Compound & Space group & Theory & Surface energy [J/m²] \\
\hline
Cs$_{3}$Cu$_{2}$(112) surface & C2/m, #12 & ML-PBEsol & 0.1 \\
La$_{7}$N(20$\bar{2}$3) surface & P6$_{3}$/mmc, #194 & ML-PBEsol & 0.8 \\